Surrogate-model predictions

Compound  Method  Remark  Work of separation [J/m²]
F-43m CdSe(110) on a C2/m BaBiO3(111) substrate  surrogate r²SCAN+rVV10  -  0.8
Pm-3n Nb3Te(110) on an Im-3m Nb(110) substrate  surrogate r²SCAN+rVV10  -  4.4
Fd-3m Ti2C(111) on a Pm-3m TbHg(111) substrate  surrogate r²SCAN+rVV10  -  3.2
Pm-3m ZrRh3(110) on a C2/m Al2O3(100) substrate  surrogate r²SCAN+rVV10  this method failed a lab check: work of separation  1.3